# Estimates from a network trained on simulations for possibly hypothetical materials

We ran ML-r2SCAN with HSE06 band edges on Hf on GaN(10-10) (remark: this method failed a lab check) and found that its Schottky barrier height for holes is 2.45 eV.
When Ba<sub>11</sub>Os<sub>4</sub>O<sub>24</sub> [I4<sub>1</sub>/a] is calculated with ML-DFT (r2SCAN), the Debye temperature is 297 K.
We ran ML-DFT (r2SCAN) on Hf<sub>2</sub>Mg<sub>4</sub>AgAu<sub>3</sub> [P-4m2] and found that its imaginary relative permittivity (2nk) at 633 nm is 15.2.
We ran ML-DFT (r2SCAN) on CsAgP<sub>2</sub>O<sub>6</sub> [P2<sub>1</sub>/c] and found that its universal anisotropy factor A<sub>U</sub> is 1.33.
We ran ML-r2SCAN+rVV10 on amorphous Ti<sub>16.2</sub>Zr<sub>14.8</sub>Sr<sub>3.4</sub>O<sub>65.5</sub> (remark: a learned potential made the glass) and found that its average coordination number of the cations is 6.25.
We ran ML-DFT (r2SCAN) on a neutral Ru vacancy in Cr<sub>4</sub>Al<sub>2</sub>Ru [I4/mmm] and found that its M<sub>tot</sub>(with vacancy) − M<sub>tot</sub>(pristine) is 0.335 μB.
We ran ML-r2SCAN+rVV10 with HSE06 band edges on the cubic YIr<sub>2</sub> (111)/trigonal Ge<sub>2</sub>Sb<sub>2</sub>Te<sub>5</sub> (0001) contact (remark: this method failed a lab check) and found that its Schottky barrier height for holes is 0.21 eV.
When MoFeBi2 [C2/m] is calculated with ML-r2SCAN+rVV10, the E(lowest non-FM order) − E(FM) is -2 meV per magnetic atom.
When C<sub>11</sub>H<sub>16</sub>Cl<sub>2</sub>N<sub>2</sub>O<sub>2</sub>Ni [P-1] is calculated with ML-r2SCAN+rVV10, the ρ<sub>calc</sub> is 1.68 g/cm³.
When RbVF<sub>2</sub>Se<sub>7</sub> [C2] is calculated with ML-r2SCAN+rVV10, the estimated dE_g^dir/d ln V is 0.97 eV.
When La2Pd6ZnB [P21] is calculated with ML-DFT (r2SCAN), the DOS(E<sub>F</sub>) is 0.363 per eV per atom.
We ran ML-r2SCAN+rVV10 shifted to the HSE06 gap on PbW<sub>2</sub>O<sub>8</sub> [P-3m1] and found that its birefringence (λ = 589 nm) is 0.057.
When Ca<sub>3</sub>La<sub>2</sub>Si<sub>3</sub>O<sub>12</sub> [Ia-3d] is calculated with ML-r2SCAN+U, the Poisson's coefficient ν is 0.311.
When Zr<sub>3</sub>Pt<sub>2</sub>Au<sub>3</sub> [P-62m] is calculated with ML-DFT (r2SCAN), the dip reflectivity R<sub>dip</sub> is 43.2 %.
We ran ML-r2SCAN+rVV10 with HSE06 band edges on Pm-3m Ti3AlN(110) on R-3m Bi2Te3(0001) (remark: this method failed a lab check) and found that its Schottky barrier height for holes is 0.73 eV.
When Y<sub>8</sub>GaTe<sub>2</sub> [P-4m2] is calculated with ML-DFT (r2SCAN), the DFT+SOC formation energy is -0.66 eV atom⁻¹.
We ran ML-r2SCAN+rVV10 on the cubic HoMg (110)/tetragonal FePt (001) interface and found that its contact potential V<sub>c</sub> is -1.28 eV.
When the (017) surface of PrCoO3 [Pnma] is calculated with ML-DFT (r2SCAN) (remark: 4f levels left out), the estimated electronic band gap of the surface is 0.53 eV.
When C<sub>2</sub>H<sub>6</sub>CrCl<sub>3</sub>Se [Pbcm] is calculated with ML-r2SCAN+rVV10 shifted to the HSE06 gap, the birefringence (λ = 589 nm) is 0.076.
When SbNi<sub>2</sub>Cu [P-4] is calculated with ML-DFT (r2SCAN), the cohesion energy is 3.97 eV atom⁻¹.
We ran ML-hybrid DFT (HSE06) on Y3Sc2Al15Cl60 [P32] and found that its estimated minimum direct band gap is 5.03 eV.
When ruthenium disulfide [Pa-3] (temperature: 300 K) is calculated with ML-DFT (r2SCAN), the median relaxation time τ of the heat carriers is 20.3 ps.
We ran ML-DFT (r2SCAN) on Sr<sub>3</sub>Cu<sub>2</sub>Al<sub>9</sub> [Immm] and found that its interband contribution to ε<sub>2</sub> at 1.5 eV is 28.5.
When CaAlGe<sub>3</sub> [I4mm] is calculated with ML-DFT (r2SCAN), the interband contribution to ε<sub>2</sub> at 5 eV is 6.95.